# Values estimated by a neural network for materials that may not exist

We ran ML-r2SCAN+U on a neutral O vacancy in Ba2Zn3Fe2S3O14 (space group P31m) (O-rich) and found that its E_f is 3.43 eV.

We ran ML-r²SCAN on the neutral point defect V_Ge in plutonium tantalum germanide (PuTa2Ge2) (space group P212121) (Ge-rich) and found that its E_f is 3.27 eV.

When the neutral point defect V_O in HfAs11O18 (space group P1) (O-rich) is calculated with ML-r²SCAN, the E_f is 2.05 eV.

When the neutral point defect V_Po in Cs4PoO5 (space group I4) (Po-rich) is calculated with ML-r²SCAN, the E_f is 5.39 eV.

We ran ML-r²SCAN on the neutral point defect V_Mg in calcium magnesium iridium silicide (CaMgIrSi2) (space group I-4m2) (Mg-rich) and found that its E_f is 1.43 eV.

When a neutral N vacancy in Y12Fe24N43 (space group Cmm2) (N-rich) is calculated with ML-r²SCAN, the E_f is -0.25 eV.

We ran ML-r²SCAN on the neutral point defect Vac_N in titanium vanadium nitride (Ti3VN2) (space group Cmcm) (N-rich) and found that its E_f is 4.07 eV.

When a neutral Ag vacancy in LaAg (space group Pm-3m) (Ag-rich) is calculated with ML-r²SCAN, the E_f is 0.98 eV.

When the neutral point defect V_S in Y8SiAs4S3 (space group R-3m) (S-rich) is calculated with ML-r2SCAN+rVV10, the E_f is 5.18 eV.

When the neutral point defect V_N in ditungsten nitride (space group P63/mmc) (N-rich) is calculated with ML-r²SCAN, the E_f is 1.99 eV.

We ran ML-r²SCAN on a neutral Th vacancy in ThMn2AlGe (space group I4mm) (Th-rich) and found that its E_f is 3.95 eV.

When a neutral Cu vacancy in Cu2Se (space group P43212) (Cu-rich) is calculated with ML-r²SCAN, the E_f is -0.09 eV.

We ran ML-r²SCAN on the neutral point defect V_P in LiGe3P3 (space group Pbam) (P-rich) and found that its E_f is 1.91 eV.

When the neutral point defect V_O in lithium orthoantimonate (space group Pmn21) (O-rich) is calculated with ML-r²SCAN, the E_f is 2.98 eV.

When a neutral Sn vacancy in TiIrSn (space group Cm) (Sn-rich) is calculated with ML-r²SCAN, the E_f is 3.57 eV.

When the neutral point defect V_Hf in intermetallic HfTi2Pd2 (space group I4/mmm) (Hf-rich) is calculated with ML-r²SCAN, the E_f is 2.94 eV.

We ran ML-r²SCAN on a neutral O vacancy in La2Te3O12 (space group Pbcn) (O-rich) and found that its E_f is 1.83 eV.

We ran ML-r²SCAN on a neutral La vacancy in La2Zn10Sn4OsAu6 (space group P63/mmc) (La-rich) and found that its E_f is 3.75 eV.

When the neutral point defect V_O in cerium titanium oxide (CeTi2O6) (space group Pbcn) (O-rich) is calculated with ML-r²SCAN, the E_f is 3.70 eV.

When the neutral point defect V_O in Ca3Sb4O6F6 (space group I-43m) (O-rich) is calculated with ML-r²SCAN, the E_f is 3.89 eV.

When the neutral point defect V_Pt in intermetallic AcPtBi (space group P63/mmc) (Pt-rich) is calculated with ML-r²SCAN, the E_f is 1.05 eV.

We ran ML-r²SCAN on a neutral Ta vacancy in Ta3BaFe3 (space group Cmcm) (Ta-rich) and found that its E_f is 2.43 eV.

We ran ML-r²SCAN on the neutral point defect V_N in Ca3Mg9Ta8N12O4 (space group P2/m) (N-rich) and found that its E_f is 3.84 eV.

When the neutral point defect V_La in LaAuOSe (space group P4bm) (La-rich) is calculated with ML-r2SCAN+U, the E_f is 9.92 eV.

When the neutral point defect V_O in ferrous pyrophosphate (space group C2/m) (O-rich) is calculated with ML-r2SCAN+U, the E_f is 4.36 eV.

When the neutral point defect V_Zn in intermetallic Zn3Au13 (space group Amm2) (Zn-rich) is calculated with ML-r²SCAN, the E_f is 0.65 eV.

When the neutral point defect V_Se in barium indium gallium selenide (Ba2In3GaSe8) (space group Pnma) (Se-rich) is calculated with ML-r2SCAN+rVV10, the E_f is 2.16 eV.

We ran ML-r²SCAN on a neutral Cr vacancy in MgCr5P3 (space group P21/m) (Cr-rich) and found that its E_f is 0.69 eV.

When the neutral point defect V_N in lanthanum beryllium nitride (La9Be2N8) (space group P4/nmm) (N-rich) is calculated with ML-r²SCAN, the E_f is 3.24 eV.

We ran ML-r²SCAN on the neutral point defect V_Th in thorium silver antimonide (Th2Ag2Sb) (space group P4/mbm) (Th-rich) and found that its E_f is 2.04 eV.

When the neutral point defect V_As in barium mercury arsenide (BaHg2As2) (space group I41/amd) (As-rich) is calculated with ML-r2SCAN+rVV10, the E_f is 1.52 eV.

We ran ML-r2SCAN+rVV10 on the neutral point defect V_Se in molybdenum selenide (MoSe4) (space group P-1) (Se-rich) and found that its E_f is 1.10 eV.